Machine-learning estimates, not calculations

With ML-estimated HSE06 hybrid DFT, we obtain for Li on Si's site next to interstitial H in α-quartz SiO2 (space group P3221) (remark: shallow levels aren't counted) a (2+/+) double donor level above the valence band of 0.24 eV.
With ML-predicted HSE06 hybrid DFT, we obtain for Na on Al's site next to S on N's site in wurtzite AlN (space group P63mc) (remark: shallow levels aren't counted) a (0/-) acceptor level above the valence band of 1.29 eV.
Calculations on the Cu-Sb pair (Cu_i–Sb_Be) in wurtzite beryllium oxide (space group P63mc, No. 186) with ML-predicted HSE06 hybrid DFT (remark: shallow levels aren't counted) yield a (0/-) acceptor level above the valence band of 7.58 eV.
With surrogate HSE06 hybrid DFT, we obtain for the K-vacancy pair (K_i–V_Hf) in tetragonal hafnium silicate (space group I41/amd, No. 141) (remark: shallow levels aren't counted) a (+/-) transition level above the valence band of 1.29 eV.
With estimated HSE06 hybrid DFT, we obtain for the Ca-S pair (Ca_i–S_F) in α-calcium fluoride a binding energy Eb (positive means attraction) for (S_F–Ca_i)^{-} formed from S_F^{-} + Ca_i^{0} of 0.76 eV.
With surrogate HSE06 hybrid DFT, we obtain for the Ni-H pair (Ni_i–H_i) in polar orthorhombic hafnia (space group Pca21, No. 29) a binding energy Eb (positive means attraction) for (H_i–Ni_i)^{-} formed from H_i^{-} + Ni_i^{0} of 0.47 eV.
Calculations on the Fe-Cl pair (Fe_Sr–Cl_O) in antiferrodistortive STO with ML-predicted HSE06 hybrid DFT (remark: shallow levels aren't counted) yield a (+/0) donor level above the valence band of 2.91 eV.
Calculations on N on As's site next to interstitial F in zinc-blende GaAs (space group F-43m) with ML-HSE06 hybrid DFT yield a binding energy Eb (positive means attraction) for neutral pair from neutral constituents of 0.49 eV.
With ML-estimated HSE06 hybrid DFT, we obtain for Ag on Si's site next to Ca on Si's site in beta-Si3N4 (space group P63/m) (remark: shallow levels aren't counted) a (-/2-) double acceptor level above the valence band of 2.01 eV.
Calculations on vacancy-assisted diffusion of substitutional La on Zn sites in wurtzite zinc oxide (singly negative) with ML-estimated r2SCAN meta-GGA yield a migration barrier of 1.59 eV.
Calculations on Be on Sn's site next to N on O's site in α-SnO (space group P4/nmm) with ML-estimated HSE06 hybrid DFT (remark: shallow levels aren't counted) yield a (0/-) acceptor level above the valence band of 0.26 eV.
Calculations on the P-Mg pair (P_Hf–Mg_Zr) in monoclinic ordered Hf0.5Zr0.5O2 (space group Pc, No. 7) (alloy in an ordered configuration) with estimated HSE06 hybrid DFT yield a binding energy Eb (positive means attraction) for (Mg_Zr–P_Hf)^{5-} formed from Mg_Zr^{2-} + P_Hf^{3-} of -0.42 eV.